A fitted model's guesses for materials that may not exist (not simulated directly)

Compound & Symmetry & Functional & Result \\
\hline
rhombohedral Ta4Ti4V6GaC9 & #160 & ML-r²SCAN+rVV10, quasi-harmonic to first order & direction-averaged linear expansion coefficient α_L(300 K) computed with the r2SCAN functional 5.5 ppm/K \\
hexagonal V2MgC & #194 & ML-r²SCAN & orientation-averaged linear expansion coefficient α(300 K) 8.0 ppm/K \\